tetragonal Cs2PtI2Br4 (I4/mmm) was studied in ML-DFT-r2SCAN, where its r2SCAN high-frequency relative permittivity equals 4.96.
Cs3Li2CuSeS2 (Pmmn) was studied in ML-DFT-r2SCAN, where its ion-clamped dielectric constant equals 4.07.
trigonal Be15Al4O21 (P31m) was studied in ML-DFT-r2SCAN, where its r2SCAN high-frequency relative permittivity equals 2.92.
Within ML-DFT-r2SCAN, triclinic Cs10K2TiPb5Sn3S4 (P1) is found to have a r2SCAN high-frequency relative permittivity of 5.92.
Within ML-DFT-r2SCAN, Ca3Ga2Ge4O14 (P321) is found to have an ion-clamped dielectric constant of 3.35.
rhombohedral AgBr (silver(I) bromide) (R3) was studied in ML-DFT-HSE06, where its ion-clamped dielectric constant equals 4.35.
Within ML-DFT-r2SCAN, tetragonal RbAl(SeO4)2 (I-4) is found to have an ion-clamped dielectric constant of 2.42.
triclinic GdTiTaO6 (gadolinium titanium tantalate) (P1) was studied in ML-DFT-r2SCAN, where its ion-clamped dielectric constant equals 4.76.
Rb2Al2Sb2O7 (P-3m1) was studied in ML-r2SCAN+rVV10 and HSE06, where its ion-clamped dielectric constant equals 2.95.
Within ML-DFT-HSE06, Cs7Sc7Sb2P14Se45 (C2) is found to have an ion-clamped dielectric constant of 5.60.
AgAsO2 (P21) was studied in ML-DFT-r2SCAN, where its ion-clamped dielectric constant equals 4.51.
orthorhombic MgBeSb4 (F222) was studied in ML-DFT-r2SCAN, where its ion-clamped dielectric constant equals 15.3.
Within ML-DFT-HSE06, monoclinic C4H2O2SCl2 (C2/c) is found to have an ion-clamped dielectric constant of 3.00.
Within ML-DFT-r2SCAN, monoclinic SrAlHfN3 (Cc) is found to have a r2SCAN high-frequency relative permittivity of 5.26.
Within ML-DFT-HSE06, orthorhombic PtInF7 (Ibca) is found to have an ion-clamped dielectric constant of 2.48.
Within ML-HSE06, on the structure from r2SCAN, trigonal GeW2TeSe4 (P3) is found to have an ε_∞ (HSE06) of 11.2.
Rb2CN2 (C2/m) was studied in ML-DFT-HSE06, where its ion-clamped dielectric constant equals 2.65.
Within ML-DFT-r2SCAN, trigonal BaSrAl2Te5 (P-3) is found to have a r2SCAN high-frequency relative permittivity of 6.12.
Within ML-DFT-r2SCAN, RbBa2GaTe4 (Pnma) is found to have a r2SCAN high-frequency relative permittivity of 5.61.
Within ML-DFT-r2SCAN, orthorhombic CsMgN (Pnma) is found to have a r2SCAN high-frequency relative permittivity of 5.29.
monoclinic Tl2CoBr4 (P2_1/m) was studied in ML-DFT-HSE06, where its ion-clamped dielectric constant equals 4.13.
C13H12O3 (P21) was studied in ML-HSEsol, where its ion-clamped dielectric constant equals 2.82.
tetragonal TlICl4 (I4/mcm) was studied in ML-DFT-r2SCAN, where its r2SCAN high-frequency relative permittivity equals 4.32.
monoclinic Sm2O2(CO3) (samarium dioxycarbonate) (C2/c) was studied in ML-DFT-HSE06, where its ion-clamped dielectric constant equals 3.44.